ML estimates for possibly hypothetical materials (not first-principles results).

At the ML-hybrid DFT (HSE06) level, Ag3 Fr1 K2 P2 (R-3m) shows a predicted band-gap energy of 1.75 eV.

According to ML-DFT (r2SCAN), a Ba2 O4 Ru1(011) slab (Pbam) has a surface energy of 0.70 J m-2.

At the ML-DFT (r2SCAN) level, an In1 N3 Sc2(131) slab (C2/m) shows an ionization potential of 4.13 eV.

At the ML-DFT (r2SCAN) level, the Ir3Ni/alumina interface, with 2 O/nm² at the interface (remark: a learned potential made the glass) shows a work of adhesion W_ad for rigid separation of 1.57 J m-2.

According to ML-DFT (r2SCAN), Ba1 Ga2 O3 Sc9 (Cmcm) has an intrinsic resistivity at 300 K of 96 uOhm cm.

At the ML-DFT (r2SCAN) level, the largely disordered IrPb/alumina interface, with 4.5 O/nm² at the interface (remark: a learned potential made the glass) shows a work of adhesion W_ad for rigid separation of 1.62 J m-2.

According to ML-DFT (r2SCAN), the (001) surface plane of lanthanum oxytelluride (La2O2Te) (I4/mmm) has an ionization potential of 6.11 eV.

According to ML-r2SCAN+rVV10 with HSE06 band edges, cesium hydride (100) [Fm-3m]/HfPdY(100) [F-43m] has a valence band lineup (CsH measured from HfPdY) of -2.01 eV.

At the ML-DFT (r2SCAN) level, Ca1 Cu2 O4 Ti1 (P2/c) shows an electronic part of the relative permittivity at the r²SCAN level of 5.99.

At the ML-DFT (r2SCAN) level, AgCu2Se2 (P-6m2) shows a predicted band-gap energy of 0.00 eV.

At the ML-DFT (r2SCAN) level, a film of lanthanum dihydride on gallium antimonide (110) shows an interface energy per unit area of -0.42 J m-2.

According to ML-r2SCAN+rVV10 with HSE06 band edges, a titanium nitride (001)/fluorite-type barium fluoride (110) stack has an n-SBH of 1.92 eV.

At the ML-r2SCAN+rVV10 with HSE06 band edges level, interstitial Zn in VO(PO4) (P4/n) (in the growth that favours it most) (remark: further charges may be stable) shows a defect formation energy at mid-gap of 0.38 eV.

At the ML-r2SCAN+rVV10 level, amorphous 65.8SnO2–26.2Al2O3–8.1In2O3 (mol%) (remark: a learned potential made the glass) shows an E_form of -2.26 eV atom⁻¹.

According to ML-r2SCAN+rVV10, amorphous 45Bi2O3–47.3PbO–7.6Nb2O5 (mol%) (remark: a learned potential made the glass) has an E_form of -1.48 eV atom⁻¹.

According to ML-DFT (r2SCAN), Ca5 Ge10 Y4 (Cmmm) has a bulk modulus B_0 of 62 GPa.

At the ML-hybrid DFT (HSE06) level, the point defect Si_Ta in Ga1 O5 Sr1 Ta1 (C2/c) (remark: further charges may be stable) shows a charge-state transition level (0/-) referenced to the VBM of 1.15 eV.

According to ML-r2SCAN+rVV10 with HSE06 band edges, barium bismuthate (010) [C2/m]/cadmium cyanamide (11-20) [R-3m], lattice match 3 has a valence band lineup (BaBiO3 measured from CdCN2) of 0.49 eV.

At the ML-hybrid DFT (HSE06) level, MnMo7S8O32 (P1) shows a predicted band-gap energy of 1.21 eV.

At the ML-DFT (r2SCAN) level, Ga1 H2 Rb1 (Pnma) shows an effective mass of holes of 0.65 m0.

According to ML-r2SCAN+U, cuprous ferrite (CuFeO2) (P63/mmc) has an average linear thermal expansion coefficient at room temperature of 6.0 10⁻⁶/K.

According to ML-r2SCAN+U, Ba2 O6 Pb1 Sc1 (Fm-3m) has a ΔH_f of -2.60 eV atom⁻¹.

According to ML-r2SCAN+rVV10, amorphous Si90C3N7 (2.481 g/cm3) (remark: a learned potential made the glass) has an E_form of 0.15 eV atom⁻¹.

At the ML-r2SCAN with hybrid band edges level, LaTbO3/1L tungsten diselenide (remark: a learned potential made the glass; this method failed a lab check; 4f levels left out) shows a conduction band discontinuity (LaTbO3 relative to WSe2) of 2.91 eV.